{"formula": "β-Al1.25In0.5Ga0.25O3/β-(Al0.25Ga0.75)2O3, pseudomorphic on β-AlIn0.25Ga0.75O3(010)", "xc": "an ML model of a dielectric-dependent hybrid with spin–orbit coupling", "remark": "this method failed a lab check", "electron barrier from the first layer into the second [eV]": 0.12}
{"formula": "a-SiO2/(Pt,U)Ox/a-HfO2 (Pt:U = 75:25 in the interlayer)", "xc": "ML-r2SCAN", "remark": "a learned potential made the glass; this method failed a lab check; the HfO2 is largely crystalline", "threshold shift [V]": -0.318}
{"formula": "amorphous germanium-silicon-tellurium-selenium (41 at.% Ge, 15 at.% Si, 19 at.% Te and 25 at.% Se)", "xc": "ML-r2SCAN+rVV10", "remark": "a learned potential made the glass", "formation energy [eV/atom]": -0.03}
{"formula": "monoclinic GeS2", "sg": "P2_1/c", "case": "N replacing S", "xc": "ML-HSE06", "remark": "further charges may be stable", "transition level above valence band (0/-1) [eV]": 1.36}
{"formula": "monoclinic Cs2MgV2O6Cl2", "sg": "Cm", "xc": "ML-r2SCAN", "static permittivity": 7.9}
{"formula": "Pt3La/a-ZrO2", "xc": "ML-r2SCAN", "remark": "a learned potential made the glass; this method failed a lab check", "effective work function [eV]": 4.20}
{"formula": "Pd(111) on LiGaO2(010) (β-NaFeO2 structure)", "xc": "ML-r2SCAN+rVV10", "remark": "this method failed a lab check", "work of separation [J/m²]": 1.43}
{"formula": "Cu2GaAlTe4", "sg": "I-4", "case": "Mg on Ga's site, in the growth that favours it most", "xc": "ML-r2SCAN+rVV10 with HSE06 band edges", "remark": "further charges may be stable", "formation energy with Fermi level in mid gap [eV]": -0.08}
{"formula": "TiC(100) [Fm-3m]/YPt2(100) [Fd-3m] interface, coincidence cell 2", "xc": "ML-r2SCAN+rVV10", "remark": "this method failed a lab check", "work of separation [J/m²]": 2.44}
{"formula": "orthorhombic FeAl3Pd2(001) surface", "sg": "Pbcn", "xc": "ML-r2SCAN", "work function [eV]": 4.54}
{"formula": "monolayer BiOBr on IrTe2", "xc": "ML-r2SCAN+rVV10", "unrelaxed work of separation [J/m²]": 0.23}
{"formula": "a-B-Hf-Y-O (cation ratio B:Hf:Y = 59:29:12)", "xc": "ML-r2SCAN+rVV10", "remark": "a learned potential made the glass", "Young's modulus [GPa]": 85}
{"formula": "two-layer NbO2Cl slab", "xc": "ML-r2SCAN+rVV10", "remark": "this method failed a lab check", "work of separation [J/m²]": 0.257}
{"formula": "triclinic Al2GeO5(101) surface", "sg": "P-1", "xc": "ML-r2SCAN", "ionization energy [eV]": 7.59}
{"formula": "TbV2Fe4Pd17", "sg": "Pm", "case": "(100) surface", "xc": "ML-r2SCAN", "work function [eV]": 4.47}
{"formula": "orthorhombic VCrRhSe2S4", "sg": "Pmmm", "xc": "ML-r2SCAN", "shear modulus [GPa]": 24.9}
{"formula": "tetragonal Ca2CuTeO6", "sg": "I4/m", "xc": "ML-r2SCAN+U", "shear modulus [GPa]": 60}
{"formula": "orthorhombic C7H6NNaO3S2", "sg": "P2_12_12_1", "xc": "ML-r2SCAN+rVV10", "mean electron mass [m_e]": 6.5}
{"formula": "YSc3TlSiRh5", "sg": "C2", "xc": "ML-r2SCAN", "shear modulus [GPa]": 47.6}
{"formula": "hexagonal Ti", "sg": "P6_3/mmc", "case": "dilute Zn dopant", "xc": "ML-r2SCAN", "heat of solution from its element [eV]": -0.25}
{"formula": "rhombohedral Ga3AsO3", "sg": "R-3c", "case": "As vacancy", "xc": "ML-r2SCAN with HSE06 band edges", "remark": "further charges may be stable", "transition level above valence band (+1/0) [eV]": 1.20}
{"formula": "CaZnTi2N4", "sg": "Cmcm", "xc": "ML-HSE06", "estimated band gap [eV]": 0.98}
{"formula": "trigonal Ba2Na2Te4Pt2O17", "sg": "P-31c", "xc": "ML-r2SCAN", "electronic permittivity by r2SCAN": 4.01}
{"formula": "rhombohedral ThMg2Co9(11-26) surface", "sg": "R-3m", "xc": "ML-r2SCAN", "surface energy [J/m2]": 1.91}
{"formula": "Pd(001) on MgO(001) (rock salt structure)", "xc": "ML-r2SCAN+rVV10", "remark": "this method failed a lab check", "work of separation [J/m²]": 1.07}
{"formula": "SnGeSi2", "sg": "I-42d", "case": "temperature: 300", "xc": "ML-r2SCAN", "mean lattice thermal conductivity with one isotope of each element at 300 K by the Boltzmann equation in r2SCAN [W/(m K)]": 72}
{"formula": "rhombohedral BaIn3Nb4O12", "sg": "R-3m", "xc": "ML-PBEsol", "phonon-limited resistivity at 300 K [μΩ cm]": 43.6}
{"formula": "LaMg(100) [Pm-3m]/In2O3(100) [C2/m] interface", "xc": "ML-r2SCAN+rVV10", "remark": "this method failed a lab check", "work of separation [J/m²]": 3.08}
{"formula": "a-Hf29La5.7Y3.4O42.1N19.8", "xc": "ML-r2SCAN+rVV10", "remark": "a learned potential made the glass", "density [g/cm³]": 8.79}
{"formula": "orthorhombic KSeH·H2O", "sg": "Cmc2_1", "xc": "ML-r2SCAN+rVV10", "hole mass [m_e]": 2.20}
{"formula": "Ag(111) [Fm-3m]/Zr3N4(101) [Pnma]", "xc": "ML-r2SCAN+rVV10 with HSE06 band edges", "remark": "this method failed a lab check", "electron barrier [eV]": 0.49}
{"formula": "amorphous germanium-silicon-tellurium-sulfur (12 at.% Ge, 26 at.% Si, 56 at.% Te and 6 at.% S)", "xc": "an ML model of a learned potential", "density [g/cm³]": 4.23}